Estimates, from a fitted model

For each compound: ML-estimated band gap [eV]; ML-estimated enthalpy of formation [eV/atom]; ML-estimated thermal conductivity k [W/(m K)]
Sr2NiTeS6 = 1.4 -1.08 1.11
NaAuO2 (#12) = 1.7 -0.89 5.2
Hg0.03Mg0.97Ga2Se4 = 2.8 -0.95 1.82
Er2CdHgS5 = 2.1 -1.48 1.26
Fe7Ru10Br8O18 (#2) = 1.1 -1.09 4.17
Li6Cu(TeO5)2 = 2.8 -1.83 3.22
CaLaCuSe3 = 2.0 -1.76 1.30
Cd0.4Zn0.6Cr2Se4 = 1.2 -0.75 2.63
KLiO = 4.0 -1.64 3.04
KLaC4O8 = 4.3 -1.97 2.06
Al2ZnHg4Te8 = 1.1 -0.37 0.66
KVS2O7 = 2.5 -1.91 2.22
SrLu2O4 = 5.4 -3.66 2.58
CsTa3Te2O12 = 3.9 -2.38 1.71
NdZn3As3 = 0.35 -0.65 2.32
CuIn0.3Cr0.7Se2 = 0.70 -0.54 0.99
AgGa0.6In0.4Te2 = 1.1 -0.31 1.16
R-3m YTlS2 = 2.1 -1.70 1.50
GaAs0.61Sb0.39 = 0.8 -0.32 12.4
Mn(TeS2)2 = 1.6 -0.28 1.58
Zn0.01Ga0.99Sb = 0.71 -0.21 22.9
Al4BaCoGa2Se11 = 2.2 -1.06 0.90
Si0.8Pb0.2 = 0.37 0.14 11.3
Pr2AgAsS4 (#63) = 1.9 -1.50 0.88